Q: What does an ML model of the study of a defect (r2SCAN, against HSE06's band edges) give for Pm replacing Nb (Pm(Nb)) in Nb4Tl2O11 [C2/m] (remark: further charges may be stable)?
A: The defect formation energy for a midgap Fermi level, minimized over the allowed atomic chemical potentials is 1.93 eV.

Q: What does ML-DD-RSH-CAM give for an O vacancy (V(O)) in Be7BO7N [P3m1] (remark: further charges may be stable)?
A: The E(0/+) - E_VBM is 4.69 eV.

Q: What does ML-r2SCAN+rVV10 with HSE06 band edges give for Pm-3m MgPd(110) on Pm-3m CsPbBr3(100) (remark: this method failed a lab check)?
A: The Schottky barrier Φn is 0.20 eV.

Task: estimate the ML-DFT (r2SCAN) result for Cr3Mg3La8SiC4 [P4/mmm].
Answer: free-carrier plasma frequency 1.94 eV

Q: What does ML-r2SCAN+rVV10 give for amorphous N51Hf49 oxynitride with 22% N (remark: a learned potential made the glass)?
A: The Young's modulus of elasticity is 106 GPa.

Task: estimate the ML-HSEsol result for Tc2InAlGeSi [P4mm].
Answer: high-frequency dielectric constant 18.3

Q: What does ML-DFT (r2SCAN) give for SnMg3O5 [P63/m]?
A: The estimated E_gap is 2.91 eV.

Q: What does ML-r2SCAN on a learned potential's paths give for migration of the O vacancy in Ti2Er2O7 pyrochlore (ion charge: -2, path: the easiest)?
A: The migration energy is 0.38 eV.

Task: estimate the ML-DFT (r2SCAN) result for a dilute solid solution of magnesium in Y [P63/mmc].
Answer: solution energy referenced to the solute's elemental chemical potential -0.05 eV

Q: What does ML-hybrid DFT (HSE06) give for a Se antisite on the Bi site (Se(Bi)) in ScBiSe3 [R3m] (remark: further charges may be stable)?
A: The E(0/+) - E_VBM is 0.35 eV.

Task: estimate the ML-r2SCAN+rVV10 result for GeS2 [P21/c].
Answer: modulus of rigidity (G) 9.3 GPa

Task: estimate the ML-r2SCAN+rVV10 result for a-NbSiAlOx (Nb:Si:Al = 40:36:24) (remark: a learned potential made the glass).
Answer: Young's modulus of elasticity 68 GPa

Q: What does ML-hybrid DFT (HSE06) give for DyRbS2 [R-3m] (remark: 4f levels left out)?
A: The estimated E_gap is 3.22 eV.

Task: estimate the ML-DFT (r2SCAN) result for Pd3IrSc3Y [C2].
Answer: free-carrier plasma frequency 3.95 eV

Q: What does ML-r2SCAN with hybrid band edges give for amorphous Ga2O3 on Si3Ge (remark: a learned potential made the glass; this method failed a lab check)?
A: The conduction-band offset ΔEc (barrier for electrons) is -0.42 eV.

Q: What does ML-DFT (r2SCAN) give for crystalline ReWN2 on amorphous HfO2 with 7 O/nm² between them (remark: a learned potential made the glass; this method failed a lab check)?
A: The EWF is 5.36 eV.